## Er2AlIn3Sn2Pd2 [R3m]
ML-r2SCAN results
reflectance at 450 nm: 55.0 %

## Ir$_6$Pt$_5$Sc [Immm, No. 71]
ML-r2SCAN results
reflectance at 450 nm: 67.7 %

## Bi$_4$CrS$_3$ [Cmmm, No. 65]
ML-r2SCAN results
reflectance at 450 nm: 50.3 %

## SbTa [P4/nmm, No. 129]
ML-r²SCAN+rVV10 results
reflectance at 450 nm: 49.9 %

## Ba$_2$BiSb$_3$Ti$_4$ [R3m, No. 160]
ML-r²SCAN+rVV10 results
reflectance at 450 nm: 39.8 %

## Tm3ZrTi6Ru4Rh2 [P-1]
ML-r2SCAN results
reflectance at 450 nm: 52.9 %

## Ba3Ge2Bi2Au4 [C2/m]
ML-r2SCAN results
reflectance at 450 nm: 44.2 %

## Ag$_2$Au$_4$Bi$_3$ [C2/m, No. 12]
ML-r2SCAN results
reflectance at 450 nm: 66.1 %

## LiMg$_2$PSb [Pmmm, No. 47]
ML-r2SCAN results
reflectance at 450 nm: 26.7 %

## ZrZnIn8Pd10 [I4mm]
ML-r2SCAN results
reflectance at 450 nm: 52.3 %

## Ag$_2$Li$_6$MoV$_3$ [R$\bar{3}$m, No. 166]
ML-r2SCAN results
reflectance at 450 nm: 60.8 %

## GeNiY$_2$ [P2$_1$/m, No. 11]
ML-r2SCAN results
reflectance at 450 nm: 42.2 %